Estimates, from a fitted model

ML-estimated shear modulus [GPa]:
Ge3NiSm = 55
CaMgO6Ti2 = 100
SbNiFe = 52
GdCoPO = 62
CoS3O4 [Pm-3m] = 18
Mg2Si0.79Ge0.198Sn0.002Sb0.01 = 47
ZrFe0.4Co0.6Si = 100
Cr0.9Cu0.1 = 90
Cs2Se = 5.8
AgCaF3 = 26
Mg3Sb1.96Te0.04 = 15
CuSi2 = 54
Si2Au = 49
AsCa2PSr [Cmc2_1] = 27
V5GeP2 = 110
CdCuInS3 [F-43m] = 22
Ti3GaC2 = 130
YPt1.7Ni0.3 = 70
BaO10S6Sb10 = 21
Pd3Sn4 = 36
Cd2GaN2 = 52
Lu2Ni17 = 73
GaLaMn4 = 43
Cd2Sn [Fm-3m] = 16